potassium hydride (KH) in R-3m
functional: ML-HSE06 with spin-orbit coupling where it matters, averaged at 300 K
mean hole mass in HSE06: 2.2 mₑ

CrFe3Si3NiMo24 in Aea2
functional: ML-r2SCAN+rVV10
plasma frequency: 2.8 eV

PbCdZr2Se6 in P-1
functional: ML-r2SCAN+rVV10
predicted band gap: 0.9 eV

KSbS2 in C2/c, neutral S vacancy defect, under sulfur-rich conditions
functional: ML-r2SCAN+rVV10
defect formation energy: 1.6 eV